Rough figures, taken from calculations and perturbed at random

## ordered Hf0.5Zr0.5O2 (Pc), pair made of an O monovacancy and a substitutional Si impurity at the Hf site, chemically ordered alloy
approximate HSE results
association energy (isolated defects minus complex) for neutral pair from neutral constituents: 1.21 eV

## C-type Y2O3, pair made of a substitutional Al impurity at the Y site and a substitutional Al impurity at the Y site
approximate HSE results
association energy (isolated defects minus complex) for (Al_Y-Al_Y)^{1-} from Al_Y^{1-} + Al_Y^{0}: 0.89 eV

## zinc-blende Si0.5Ge0.5, pair made of a F interstitial defect and a substitutional B impurity at the Si site, chemically ordered alloy
approximate HSE results
remark: B_Si–F_i(0) can rearrange into a lower defect; B_Si–F_i can rearrange into a lower defect; B_Si(-1) can rearrange into a lower defect; F_i(+1) can rearrange into a lower defect; F_i can rearrange into a lower defect
association energy (isolated defects minus complex) for (B_Si-F_i)^{0} from B_Si^{1-} + F_i^{1+}: 0.79 eV

## zinc-blende GaAs (F-43m), B on Ga's site next to a vacancy of As
approximate HSE results
remark: B_Ga–v_As can rearrange into a lower defect; v_As can rearrange into a lower defect
association energy (isolated defects minus complex) for (B_Ga-V_As)^{1+} from B_Ga^{0} + V_As^{1+}: 0.01 eV

## 2H-MoS2 (P63/mmc), C on S's site next to P on S's site
approximate HSE results
remark: C_S–P_S(-2) has its parts in two layers
association energy (isolated defects minus complex) for (C_S-P_S)^{2-} from C_S^{1-} + P_S^{1-}: 0.22 eV

## ZrSiO4 (I41/amd), pair made of a H interstitial defect and an O monovacancy
approximate HSE results
association energy (isolated defects minus complex) for (V_O-H_i)^{3+} from V_O^{2+} + H_i^{1+}: -0.53 eV

## corundum (Al2O3), pair made of a substitutional Cl impurity at the O site and a substitutional C impurity at the Al site
approximate HSE results
remark: a lower state of C_Al–Cl_O(+3) may be missing; C_Al–Cl_O can rearrange into a lower defect
(3+/2+) defect level above the top of the valence band: 1.58 eV

## hexagonal BN, pair made of a substitutional O impurity at the N site and a substitutional C impurity at the N site
approximate HSE results
association energy (isolated defects minus complex) for neutral pair from neutral constituents: 3.52 eV

## zinc-blende InP (F-43m), Zn on In's site next to interstitial H
approximate HSE results
association energy (isolated defects minus complex) for (Zn_In-H_i)^{0} from Zn_In^{1-} + H_i^{1+}: 1.1 eV

## α-quartz SiO2 (P3221), pair made of a substitutional S impurity at the O site and a substitutional Ge impurity at the Si site
approximate HSE results
(0/1-) defect level above the top of the valence band: 6.85 eV

## diamond cubic Si (Fd-3m), As on Si's site next to As on Si's site
approximate HSE results
association energy (isolated defects minus complex) for (As_Si-As_Si)^{1+} from As_Si^{1+} + As_Si^{1+} + e⁻: -0.25 eV

## YF3 (Pnma), interstitial Fe (Fe_i) diffusion, orthorhombic, neutral charge state, unpaired electrons: 2
approximate r²SCAN results
remark: The lowest form's or the saddle's largest moves, in the smaller cell and then in HSE06, add up to over 0.8 Å, so HSE06's value is less sure
migration energy along [0 1 0]: 0.05 eV

## ZnSe (F-43m), interstitial Au (Au_i) diffusion, zinc-blende, 1+ charge state
approximate HSE results
3D migration barrier: 0.13 eV

## B1 MgO, pair made of an O monovacancy and a substitutional Ti impurity at the Mg site
approximate HSE results
association energy (isolated defects minus complex) for (Ti_Mg-V_O)^{2+} from Ti_Mg^{1+} + V_O^{1+}: -0.09 eV

## 4H-SiC (P63mc), Mg on Si's site next to Sc on Si's site
approximate HSE results
(2-/3-) defect level above the top of the valence band: 1.37 eV

## zincite (ZnO), pair made of a H interstitial defect and a substitutional Si impurity at the Zn site
approximate HSE results
association energy (isolated defects minus complex) for (Si_Zn-H_i)^{3+} from Si_Zn^{2+} + H_i^{1+}: -1.27 eV

## diamond-cubic Ge (Fd-3m), pair made of an O interstitial defect and an O interstitial defect
approximate HSE results
association energy (isolated defects minus complex) for Fermi energy at the conduction band edge: 0.26 eV

## monoclinic ZrO2 (P21/c), pair made of a F interstitial defect and a substitutional Al impurity at the Zr site
approximate HSE results
remark: Al_Zr–F_i can rearrange into a lower defect; F_i can rearrange into a lower defect
association energy (isolated defects minus complex) for (Al_Zr-F_i)^{2-} from Al_Zr^{1-} + F_i^{1-}: 0.13 eV

## InGaZnO4 (P2/m), pair made of a Zn monovacancy and a substitutional Si impurity at the Ga site, chemically ordered alloy
approximate HSE results
remark: the host may rearrange around Si_Ga–v_Zn(+2); a lower state of Si_Ga–v_Zn(+2) may be missing; the host may rearrange around v_Zn(+1); a lower state of v_Zn(+1) may be missing
association energy (isolated defects minus complex) for Fermi energy at the valence band edge: 0.19 eV

## wurtzite GaN, pair made of a substitutional Li impurity at the Ga site and a substitutional C impurity at the N site
approximate HSE results
remark: C_N–Li_Ga(+5) can rearrange into a lower defect; C_N–Li_Ga(+5) may not be converged; C_N–Li_Ga can rearrange into a lower defect; the host may rearrange around C_N(+3)
association energy (isolated defects minus complex) for (C_N-Li_Ga)^{5+} from C_N^{3+} + Li_Ga^{1+} + h⁺: 5.67 eV

## bixbyite In2O3 (Ia-3), pair made of a substitutional Sn impurity at the In site and a substitutional Mo impurity at the In site
approximate HSE results
remark: at or just beyond a band edge in HSE06
(2+/1+) defect level below the bottom of the conduction band: -0.29 eV

## WSe2 (P63/mmc), interstitial Ni (Ni_i) diffusion, bulk 2H, neutral charge state
approximate r²SCAN results
migration energy in the (0 0 1) plane: 1.58 eV

## rhombohedral perovskite LaAlO3, pair made of a substitutional Sr impurity at the La site and a substitutional Mg impurity at the Al site
approximate HSE results
remark: the host may rearrange around Mg_Al–Sr_La(+2)
association energy (isolated defects minus complex) for (Mg_Al-Sr_La)^{2+} from Mg_Al^{2+} + Sr_La^{0}: 0.09 eV

## Ta (Im-3m), diffusion of the Cr_Ta-V_Ta complex, bcc
approximate r²SCAN results
3D migration barrier: 1.73 eV